A fitted model's guesses for possibly hypothetical materials (not calculations)

Crystal	Space group	Functional	me* along c [m₀]
Rh2BaO4	#62	ML-r2SCAN	1.2